compound & method & remark & formation energy [eV per atom] \\
\hline
a-P₀.₆₇Sc₀.₃₃OxNy (N/(N+O) = 0.16) & ML-r²SCAN+rVV10 & a learned potential made the glass & -2.6 \\
amorphous Si59Y41 oxide & ML-r²SCAN+rVV10 & a learned potential made the glass & -3.3 \\
amorphous Ga$_2$O$_3$–In$_2$O$_3$ (53 mol% Ga$_2$O$_3$, 47 mol% In$_2$O$_3$) & ML-r²SCAN+rVV10 & a learned potential made the glass & -1.9 \\
a-As₅₁Sb₁₄Sn₄Te₃₁ & ML-r²SCAN+rVV10 & a learned potential made the glass & 0.1 \\